According to ML-r²SCAN+rVV10, PaO(CO3)(OH) [P-3m1] has an estimated slope of the minimum direct gap vs. ln(V/V_0) of -1.08 eV.
At the ML-r2SCAN level, Co2CuWO6 [P21/c] shows an estimated slope of the minimum direct gap vs. ln(V/V_0) of 1.06 eV.
At the ML-r²SCAN+rVV10 level, CsK2Sc(PO4)2 [P-3m1] shows an estimated slope of the minimum direct gap vs. ln(V/V_0) of -1.91 eV.
According to ML-r2SCAN, CaMgIr2F12 [P-31c] has an estimated slope of the minimum direct gap vs. ln(V/V_0) of 0.05 eV.
At the ML-r2SCAN level, ZnIn4GeAs4P2 [P21/c] shows an estimated slope of the minimum direct gap vs. ln(V/V_0) of -5.02 eV.
According to ML-r2SCAN, BaZnSiO4 [Cmcm] has an estimated slope of the minimum direct gap vs. ln(V/V_0) of -3.67 eV.
According to ML-r²SCAN+U, TiMn3Sn3WO16 [Cm] has an estimated slope of the minimum direct gap vs. ln(V/V_0) of 0.71 eV.
According to ML-r2SCAN, Na2C2O4 [P21/c] has an estimated slope of the minimum direct gap vs. ln(V/V_0) of 0.98 eV.
According to ML-r2SCAN, Cu2CaF6 [Pnnm] has an estimated slope of the minimum direct gap vs. ln(V/V_0) of 1.42 eV.
According to ML-r²SCAN+U, CoOF2 [P1] has an estimated slope of the minimum direct gap vs. ln(V/V_0) of 0.86 eV.
At the ML-r2SCAN level, RbZn2AgAs2O8 [P3m1] shows an estimated slope of the minimum direct gap vs. ln(V/V_0) of -0.21 eV.
According to ML-r2SCAN, Li2O2 [R3m] has an estimated slope of the minimum direct gap vs. ln(V/V_0) of -1.00 eV.
According to ML-r2SCAN, Na2PbGeO4 [I-42m] has an estimated slope of the minimum direct gap vs. ln(V/V_0) of -0.02 eV.
According to ML-r²SCAN+U, NiHfO3 [R-3] has an estimated slope of the minimum direct gap vs. ln(V/V_0) of 0.02 eV.
At the ML-r2SCAN level, K2ZrTeO6 [R-3] shows an estimated slope of the minimum direct gap vs. ln(V/V_0) of -7.94 eV.
At the ML-r2SCAN level, ordered Ge0.125Si0.875V2O7 [R-3] shows an estimated slope of the minimum direct gap vs. ln(V/V_0) of -1.08 eV.